Properties predicted by machine learning for possibly hypothetical materials (not first-principles results):

monoclinic AgBSe2 [P21], at 300 K by ML-r2SCAN -> lattice contribution to the thermal conductivity with 100 nm grains 0.50 W/m-K
trigonal VMnAs2 [P-3m1] by ML-r2SCAN -> Poisson ratio (ν) 0.222
tetragonal Ba3VGe4 [P4/mmm] by ML-r2SCAN -> Poisson ratio (ν) 0.239
orthorhombic TiNiAs [Pnma], neutral vacancy on the Ti sublattice, Ti-rich by ML-r2SCAN -> change in net magnetic moment 0.00 μ_B
monoclinic Cd3SiAg2Se2S4 [Cm] by ML-r2SCAN+rVV10 and r2SCAN -> maximum longitudinal piezoelectric voltage coefficient g33* 99 mV m/N
La2Br3 [C2/m] by ML-r2SCAN+rVV10 -> speed of sound (longitudinal) 2.97 km/s
rhombohedral Sr6HoGa(BO3)6 [R-3] by ML-r2SCAN -> Δn 0.020
Y2Pt4AuAl3 [P-4m2] by ML-r2SCAN -> interband contribution to ε2 at 1.25 eV 29.7
Sr2Pb2O7 [Imma] by ML-r2SCAN -> electron density-of-states effective mass 0.34 m₀
tetragonal La3NiZn3 [I-4m2] by ML-r2SCAN -> density of states at the Fermi level 0.87 per eV per atom
trigonal Cu2YGaO4 [P-3m1] by ML-r2SCAN+U shifted to the HSE06 gap -> refractive index n (λ → ∞) 2.10
SrLa2MgO5 [Immm] by ML-r2SCAN+rVV10 -> calculated density 5.87 g/cm³